Machine-learning estimates, not calculations

| crystal | system | theory | binding energy of the complex for (Ca_Ga–Mg_Ga) (q = +1) formed from Ca_Ga (q = +1) + Mg_Ga (q = 0) (energy cost of separating the pair) [eV] |
|---|---|---|---|
| beta-gallium oxide | Mg–Ca complex (Mg_Ga–Ca_Ga) | ML-predicted HSE06 | 0.72 |